A machine-learned model estimated all of the following values to approximate the stated functional; they are not calculations or measurements. Some random noise has been added.

In ML-r2SCAN, the bulk-to-interface transfer energy (dopant energy at the best interface site minus that in the semiconductor) associated with the RhGa/Si(001) heterointerface hosting one Mo atom in an interstitial position (remark: an idealized interface) is -2.5 eV.
Using ML-r2SCAN, we find that the segregation energy per dopant atom for substitutional Sn at the interface between RuO2 and Si(001) (remark: an idealized interface) is -0.6 eV.
We consider an overlayer of AgMg(110) on rhombohedral MoB2-type MoB2(10-14) with O at 0.83 monolayer coverage at the buried interface (remark: not checked against measurements), for which the ML-r2SCAN film-substrate work of separation (including relaxation, with the impurity remaining on the surface where it is more stable) is 1.9 J/m².
Going by ML-r2SCAN+rVV10, the work of separation for Au(001) on PtCoO2(01-12) (delafossite structure) with 4.6 atoms/nm² of Ti between them (remark: this method has passed no lab check, and failed one on pairs that react) should be 2.8 J/m2.
The ML-HSE06 functional places the binding energy for the 1NN complex of the Na_i defect with an extra Mo atom between lattice sites in LaAlO3 (remark: all defects neutral) at about 1.37 eV.
Applied to the Cu interstitial trapped by the Sb3V cluster in silicon, ML-HSE06 gives the interstitial trapping energy (energy before capture minus energy after, neutral charge states throughout) as 2.8 eV.
If you need the minimum segregation energy (interface minus semiconductor interior, at the most favourable site) for the Se_Si substitutional defect at the interface that SiGe(001) forms with Ni3Ge (remark: an idealized interface), ML-r2SCAN gives -2.16 eV.
The relaxed interfacial work of separation for the interface between Ru(0001) and baddeleyite-type ZrO2(-111) containing 2.3e14 atoms/cm² of Zr (remark: not checked against measurements), according to ML-r2SCAN, is about 1.2 J/m2.
In the case of one Cl atom in an interstitial position held at a complex of one vacancy and two Al on adjoining lattice sites in silicon (remark: all defects neutral), the interstitial trapping energy from ML-HSE06 is 4.2 eV.
Note that the ML-r2SCAN+rVV10 work of separation (relaxed, with the impurity staying on whichever surface gives the lower energy) for a film of Ti(0001) on β-YF3-type YF3(001) with 8.0 atoms/nm² of Zr at the interface (remark: this method failed a lab check: a work of adhesion's change between two substrates) is 1.16 J/m².
The ML-HSE06 value of the pair stabilization energy (energy saved by combining two neutral defects into a neutral complex) for the nearest-neighbour pair of a single Sb atom replacing Ge and Al at a site normally held by Si in SiGe is 1.80 eV.
ML-r2SCAN minimum segregation energy (interface minus semiconductor interior, at the most favourable site) for the Cr_i defect at the interface between Al (fcc) and SiGe(110) (remark: an idealized interface): about -2.3 eV.
In this work, the segregation energy (energy change on moving the dopant from inside the semiconductor to its most stable interface site) for an interface between PdTe (relaxed from COD 1538227) and Si(111) containing the Ti interstitial (remark: an idealized interface) at the ML-r2SCAN level is about -2.1 eV.
Modelling the Al-on-Si substitution in the interfacial region of Pd/Si(001) (remark: an idealized interface) with ML-r2SCAN, one finds that the interfacial segregation energy (energy at the preferred interface site, taking the semiconductor interior as zero) is -2.03 eV.
The pair binding energy for the 1NN complex of H substituting for C with the Ru_Si substitutional defect in 4H-SiC (remark: all defects neutral), according to ML-HSE06, is about 2.31 eV.
In ML-HSE06, the binding energy (cost of moving the two defects far apart, all species neutral) associated with a complex of Sr occupying one In site and Br occupying one O site at nearest-neighbour separation in In2O3 (Ia-3) is 2.86 eV.
ML-HSE06 pair binding energy (neutral charge states, negative if unbound) for the nearest-neighbour pair of one Pd atom in an interstitial position and the Ti interstitial in Si (Fd-3m): 1.32 eV.
